Estimates, from a fitted model

# ML-estimated band gap [electron-volts]; ML-estimated melting temperature [K]; ML-estimated thermal conductivity [W/(m K)]; ML-estimated linear thermal expansion coefficient [10⁻⁶/K]; ML-estimated volume per atom [Å³]
MgAg2GeTe4: 1.06, 947, 0.77, 6.8, 31
Cs3Sb1.22Bi0.78Cl9: 2.81, 886, 0.316, 33.4, 33
Na6HgTe4: 1.80, 1036, 0.79, 26.2, 31
Fe3Ag2Sn2Se8: 0.83, 1044, 1.08, 11.1, 24
Ba1.92Nd0.04Ce0.04Mg0.97Ni0.03Ge2O7: 4.50, 1779, 1.93, 9.8, 16.2
CsPrGeSe4: 2.35, 1249, 0.69, 18.8, 32
CaV0.08Ti0.92O3: 2.88, 2114, 3.52, 12.6, 11.2
Cd3OSe2: 1.52, 1375, 3.05, 4.3, 23